compound  symmetry  method  estimated E_g [eV]
monoclinic MgAl2SiO6  C2/c  ML-HSE06  6.0
KPH2S2  C2/c  ML-HSE06  4.1